Output of a DFT surrogate:

ML-r2SCAN+rVV10 with HSE06 band edges gives TiAl(101) on AlN(11−20) (wurtzite structure) an n-type SBH of 2.57 eV.
ML-r2SCAN+rVV10 with HSE06 band edges gives CoAl(110) bonded to orthorhombic perovskite-type NaTaO₃(120) an n-type SBH of 0.17 eV.
ML-r2SCAN+rVV10 with HSE06 band edges gives In(101) on AlF3(01−12) (rhombohedral trifluoride structure) an n-type SBH of 1.40 eV.
ML-r2SCAN+rVV10 with HSE06 band edges gives Rh(001) on GaPO4(01−12) (berlinite structure) an n-type SBH of 2.71 eV.
ML-r2SCAN+rVV10 with HSE06 band edges gives Pb(111) bonded to rock salt-type LiF(001) an n-type SBH of 6.00 eV.
ML-r2SCAN+rVV10 with HSE06 band edges predicts that Ni(001) bonded to wolframite-type InTaO₄(010) has an n-type SBH of 1.78 eV.
ML-r2SCAN+rVV10 with HSE06 band edges predicts that Nb(110) on Li2SiO3(100) (lithium metasilicate structure) has an n-type SBH of 2.08 eV.
ML-r2SCAN+rVV10 with HSE06 band edges predicts that CuAu(101) bonded to Hf-terminated orthorhombic perovskite-type SrHfO₃(101) has an n-type SBH of 2.90 eV.
ML-r2SCAN+rVV10 with HSE06 band edges gives Ni(111) bonded to wurtzite-type AlN(101̄0) an n-type SBH of 3.22 eV.
ML-r2SCAN+rVV10 with HSE06 band edges gives Ag(111) bonded to rock salt-type KBr(001) an n-type SBH of 2.42 eV.
ML-r2SCAN+rVV10 with HSE06 band edges gives La(111) on La2SiO5(100) (X1 oxyorthosilicate structure) an n-type SBH of 1.46 eV.
ML-r2SCAN+rVV10 with HSE06 band edges gives Bi(0001) bonded to spinel-type MgAl₂O₄(001) an n-type SBH of 3.47 eV.
ML-r2SCAN+rVV10 with HSE06 band edges predicts that Al₃Sc(111) bonded to In₂O₃(011̄2) (corundum type) has an n-type SBH of -0.59 eV.
ML-r2SCAN+rVV10 with HSE06 band edges predicts that Pb(001) on ZrO2-ended BaZrO3(001) (cubic perovskite structure) has an n-type SBH of 1.73 eV.
ML-r2SCAN+rVV10 with HSE06 band edges predicts that Sb(0001) bonded to Sn-terminated orthorhombic perovskite-type CaSnO₃(010) has an n-type SBH of 1.44 eV.
ML-r2SCAN+rVV10 with HSE06 band edges gives Pt(111) bonded to orthorhombic perovskite-type YAlO₃(001) an n-type SBH of 4.23 eV.
ML-r2SCAN+rVV10 with HSE06 band edges gives K(110) bonded to Ga₂O₃(112̄0) (corundum type) an n-type SBH of 0.00 eV.
ML-r2SCAN+rVV10 with HSE06 band edges predicts that Sr(111) on C(001) (diamond structure) has an n-type SBH of 4.20 eV.
ML-r2SCAN+rVV10 with HSE06 band edges predicts that RuAl(110) bonded to zircon-type ScPO₄(100) has an n-type SBH of 2.14 eV.
ML-r2SCAN+rVV10 with HSE06 band edges predicts that Tl(0001) bonded to matlockite-type LaOBr(001) has an n-type SBH of 1.00 eV.
ML-r2SCAN+rVV10 with HSE06 band edges gives Ru(0001) bonded to TiO2-terminated cubic perovskite-type SrTiO₃(001) an n-type SBH of 0.39 eV.
ML-r2SCAN+rVV10 with HSE06 band edges gives Re(0001) on Y2O3(110) (bixbyite structure) an n-type SBH of 2.15 eV.
ML-r2SCAN+rVV10 with HSE06 band edges predicts that Pd(001) bonded to lithium niobate-type LiTaO₃(101̄0) has an n-type SBH of 2.06 eV.
ML-r2SCAN+rVV10 with HSE06 band edges gives Au(111) bonded to rock salt-type SrO(110) an n-type SBH of 2.49 eV.